Surrogate-model predictions

When the lanthanum gallate (010)/indium(101) interface is calculated with ML-predicted r²SCAN+rVV10 (remark: this method failed a lab check: a work of adhesion's change between two substrates), the reversible work per unit area to separate the interface into two free surfaces is 1.59 J/m^2.
When the Fm-3m silver(100)/F-43m beryllium telluride (110) interface is calculated with ML-predicted r²SCAN+rVV10 (remark: this method failed a lab check: work of separation), the work per unit area to separate the interface into two free surfaces is 0.77 J/m^2.
We ran ML-predicted r²SCAN+rVV10 on the Pm-3m TbZn(100)/P6222 niobium digermanide (0001) interface and found that its work per unit area to separate the interface into two free surfaces is 3.24 J/m^2.